- CuZn(110)/KMgF$_3$(110) (cubic perovskite structure): ML-r²SCAN+rVV10 with HSE06 band edges Schottky barrier Φ$_n$ 3.46 eV
- CoAl(110)/In$_2$O$_3$(110) (bixbyite structure): ML-r²SCAN+rVV10 with HSE06 band edges Schottky barrier Φ$_n$ -0.42 eV
- Os(0001) on SiC(10−10) (4H structure): ML-r²SCAN+rVV10 with HSE06 band edges Schottky barrier Φ$_n$ 1.83 eV
- Rh(001)/MgAl$_2$O$_4$(001) (spinel structure): ML-r²SCAN+rVV10 with HSE06 band edges Schottky barrier Φ$_n$ 3.58 eV
- Cu(111)/YF$_3$(001) (β-YF3 structure): ML-r²SCAN+rVV10 with HSE06 band edges Schottky barrier Φ$_n$ 4.50 eV
- Al(111)/GeO$_2$(100) (rutile structure): ML-r²SCAN+rVV10 with HSE06 band edges Schottky barrier Φ$_n$ -0.09 eV
- Ta(110)/Ga$_2$O$_3$(010) (β-gallia structure): ML-r²SCAN+rVV10 with HSE06 band edges Schottky barrier Φ$_n$ 0.47 eV
- Pt(001)/CeO$_2$(111) (fluorite structure): ML-r²SCAN+rVV10 with HSE06 band edges Schottky barrier Φ$_n$ 0.96 eV
- Co(0001)/MgAl$_2$O$_4$(001) (spinel structure): ML-r²SCAN+rVV10 with HSE06 band edges Schottky barrier Φ$_n$ 3.30 eV
- Pt$_3$Sn(111)/YAlO$_3$(001) (orthorhombic perovskite structure): ML-r²SCAN+rVV10 with HSE06 band edges Schottky barrier Φ$_n$ 4.08 eV
- Zn(0001) on Mg-ended KMgF3(001) (cubic perovskite structure): ML-r²SCAN+rVV10 with HSE06 band edges Schottky barrier Φ$_n$ 4.55 eV
- Cd(0001)/LaPO$_4$(010) (monazite structure): ML-r²SCAN+rVV10 with HSE06 band edges Schottky barrier Φ$_n$ 3.21 eV
- Pt(001)/MgSiN$_2$(100) (β-NaFeO2 structure): ML-r²SCAN+rVV10 with HSE06 band edges Schottky barrier Φ$_n$ 3.65 eV
- Pt(111) on HfGeO4(001) (scheelite structure): ML-r²SCAN+rVV10 with HSE06 band edges Schottky barrier Φ$_n$ 2.47 eV
- Pt(111) on Na2O(111) (antifluorite structure): ML-r²SCAN+rVV10 with HSE06 band edges Schottky barrier Φ$_n$ 2.66 eV
- Tl(0001)/SiC(110) (zinc blende structure): ML-r²SCAN+rVV10 with HSE06 band edges Schottky barrier Φ$_n$ 0.57 eV
- Pd(111)/BaO-terminated BaTiO$_3$(001) (cubic perovskite structure): ML-r²SCAN+rVV10 with HSE06 band edges Schottky barrier Φ$_n$ 2.38 eV
- Cr(110)/ZnF$_2$(110) (rutile structure): ML-r²SCAN+rVV10 with HSE06 band edges Schottky barrier Φ$_n$ 1.46 eV
- Zn(0001)/ZnWO$_4$(010) (wolframite structure): ML-r²SCAN+rVV10 with HSE06 band edges Schottky barrier Φ$_n$ 0.51 eV
- Ag(111)/Mg$_2$SiO$_4$(100) (olivine structure): ML-r²SCAN+rVV10 with HSE06 band edges Schottky barrier Φ$_n$ 3.73 eV
- CuPd(110) on Nb2O5(100) (B-type pentoxide structure): ML-r²SCAN+rVV10 with HSE06 band edges Schottky barrier Φ$_n$ 0.46 eV
- Li(110)/MgSiN$_2$(010) (β-NaFeO2 structure): ML-r²SCAN+rVV10 with HSE06 band edges Schottky barrier Φ$_n$ 2.43 eV
- V(110)/GeO$_2$(110) (rutile structure): ML-r²SCAN+rVV10 with HSE06 band edges Schottky barrier Φ$_n$ 0.45 eV
- Mo(110) on In2O3(11−20) (corundum structure): ML-r²SCAN+rVV10 with HSE06 band edges Schottky barrier Φ$_n$ -0.74 eV